Estimates, from a fitted model

Table. ML-estimated hardness [GPa].
S0.1Se1.9Zr0.93 is 1.78
GdB4Au is 14.4
Al0.886Fe0.912Cu0.038Si0.164 is 9.0
Sb2PSe2 is 1.38
GeN1.69P0.31 is 18.3
Hf0.47Nb0.53B2 is 19.2
TiB12 is 32.8
Mg2.97Y0.03Sb2 is 0.61
MoSc2Ca3O9 is 7.4
SiNb2O7 is 9.7
VFePd [Fm-3m] is 4.14
Hf0.14Ti0.86 is 2.36
Co1.5Pt1.5C is 6.2
W3B is 20.7
PtMnSb6 is 3.20
Ga3As5 is 5.6